Formula	Functional	Remark	Work of separation W_sep [J/m2]
MgAu(110)/monoclinic ZrO2(111) stack	ML-r2SCAN+rVV10	this method failed a lab check	1.05
Amm2 La4O4Se3(010) on P-3m1 Ac2O3(0001)	ML-r2SCAN+rVV10	this method failed a lab check	1.12
P21/c NdS2(010) on F-43m InP(100), fit 2	ML-r2SCAN+rVV10	this method failed a lab check	0.99
R-3m Sr2NBr(10-14) on Ama2 Sr2SnS4(100), fit 2	ML-r2SCAN+rVV10	this method failed a lab check	0.69
TaS2(0001)/XeF4(10-2) stack	ML-r2SCAN+rVV10	this method failed a lab check	0.13
rhombohedral LaAlO3(0001)/ZnSnF6(01-12) stack	ML-r2SCAN+rVV10	this method failed a lab check	1.17
ScPt3(110)/Hf(0001) stack	ML-r2SCAN+rVV10	this method failed a lab check	5.47
TiPt2(10-10) (P6/mmm)/Sr3SnO(110) stack	ML-r2SCAN+rVV10	this method failed a lab check	1.91
Pd(100)/Bi12GeO20(110) stack	ML-r2SCAN+rVV10	this method failed a lab check	1.27
Fm-3m NiSi2(110) on P6222 CrSi2(10-10)	ML-r2SCAN+rVV10	this method failed a lab check	2.97
hexagonal CuAlO2(10-10)/NbSe3(10-1) stack	ML-r2SCAN+rVV10	this method failed a lab check	0.41
BaO(100)/CaZn2As2(0001) stack, coincidence cell 2	ML-r2SCAN+rVV10	this method failed a lab check	0.85
I-42d AgAlTe2(101) on Fm-3m CoSi2(111)	ML-r2SCAN+rVV10	this method failed a lab check	1.14
CoSn2(100)/IrSi(010) stack	ML-r2SCAN+rVV10	this method failed a lab check	2.24
Ta(100)/ZrSi2(010) stack	ML-r2SCAN+rVV10	this method failed a lab check	4.93
GeAsSe(001)/FeAs2(010) stack	ML-r2SCAN+rVV10	this method failed a lab check	0.34
P3121 Te(10-10) on Fm-3m CoSi2(111)	ML-r2SCAN+rVV10	this method failed a lab check	1.08
Fm-3m SrS(100) on P-6m2 InSe(0001)	ML-r2SCAN+rVV10	this method failed a lab check	0.30
Im-3m Cr(100) on F-43m InP(100), fit 2	ML-r2SCAN+rVV10	this method failed a lab check	2.51
ZnO(11-20)/LaAsTe(101) stack	ML-r2SCAN+rVV10	this method failed a lab check	0.97
SrMg2Sb2(0001)/PbF2(111) stack	ML-r2SCAN+rVV10	this method failed a lab check	0.86
Pm-3m CoAl(110) on Fm-3m Xe(110), fit 3	ML-r2SCAN+rVV10	this method failed a lab check	0.15
R-3m NaHF2(01-12) on Pbam Ti9Se2(010)	ML-r2SCAN+rVV10	this method failed a lab check	0.95
Fm-3m BaTe(100) on P63/m Ti3Se4(11-20)	ML-r2SCAN+rVV10	this method failed a lab check	0.44